# Approximate values from a learned model

We ran ML-DFT-r2SCAN on BeNb2O6 [C2/c, #15] and found that its orientation-averaged linear expansion coefficient α(300 K) is 4 ppm/°C. We ran ML-DFT-r2SCAN on N2Sc2Se [C2/c, #15] and found that its r2SCAN electronic dielectric constant is 10. When La3Sc2Si10Sr3Y2 [R-3m, #166] is calculated with ML-DFT-r2SCAN, the incompressibility is 66 GPa. We ran ML-DFT-r2SCAN on InNb5 (110) [Cmmm, #65] and found that its E_surf is 2.2 J/m2.